{"formula": "Pbcn Rh2O3(001) on R-3m Bi2Te3(0001)", "xc": "ML-r2SCAN+rVV10", "remark": "this method failed a lab check", "ideal work of separation [J m⁻²]": 0.9}
{"formula": "Ta2C(10-10)/PbZrO3(001) interface", "xc": "ML-r2SCAN+rVV10", "remark": "this method failed a lab check", "ideal work of separation [J m⁻²]": 3.0}
{"formula": "PrB6(111)/TbHg(110) interface", "xc": "ML-r2SCAN+rVV10", "remark": "this method failed a lab check", "ideal work of separation [J m⁻²]": 1.9}
{"formula": "TaB2(10-11)/KErS2(0001) interface", "xc": "ML-r2SCAN+rVV10", "remark": "this method failed a lab check", "ideal work of separation [J m⁻²]": 0.3}
{"formula": "Pm-3m MgAu(110) on Fd-3m Si(110), fit 4", "xc": "ML-r2SCAN+rVV10", "remark": "this method failed a lab check", "ideal work of separation [J m⁻²]": 2.1}
{"formula": "YbSi2(11-20)/Th(100) interface", "xc": "ML-r2SCAN+rVV10", "remark": "this method failed a lab check", "ideal work of separation [J m⁻²]": 2.3}
{"formula": "Ca(111)/rhombohedral Al2O3(0001) interface", "xc": "ML-r2SCAN+rVV10", "remark": "this method failed a lab check", "ideal work of separation [J m⁻²]": 1.9}
{"formula": "BaWO4(001)/BaS(100) interface", "xc": "ML-r2SCAN+rVV10", "remark": "this method failed a lab check", "ideal work of separation [J m⁻²]": 0.6}